Neural-network predictions for real and hypothetical materials (not calculations).

According to ML-HSE06, BaSrCuS₃ (space group Cmcm) has a predicted band gap of 0.0 eV.